At the ML-r²SCAN level, rhombohedral RbNaB2F8 (R-3m) shows a bulk modulus of 20.1 GPa.
According to ML-HSE, ScGa2CrO6 (C2/c) has an electronic permittivity of 3.91.
According to ML-r²SCAN, CoSi2 in contact with c-BN(001) has an interface energy of 3.69 J/m².
According to ML-r2SCAN+rVV10, the Ta2Ni(101)/Y2MoO6(100) interface (remark: this method failed a lab check) has a work of separation of 2.68 J/m².
According to ML-r2SCAN+U+rVV10, orthorhombic MnInO5Sc (Pnnm) has a formation energy of -2.48 eV/atom.
According to ML-r²SCAN, tetragonal Zn2Pt4ZrY (P4/mmm) has an estimated band gap of 0.00 eV.
At the ML-HSE level, tetragonal NH4OCN (P4/nmm) shows an estimated band gap of 6.32 eV.
At the ML-r²SCAN level, ScPt in contact with AlN(000-1) shows an interface energy of 1.61 J/m².
According to ML-r²SCAN, orthorhombic Co2Sc3Si7 (Cmmm) has a formation energy of -0.60 eV/atom.
According to ML-r²SCAN, the (130) surface of Hf3AsN (Cmcm) has a work function of 3.54 eV.
According to ML-r²SCAN, the (11-22) surface plane of trigonal Ga3ScO6 (P-31c) has an ionization energy of 6.88 eV.
According to ML-r²SCAN, neutral V(O) in rhombohedral Ta2HoKO7 (R3m) (O-rich) has a formation energy of 6.13 eV.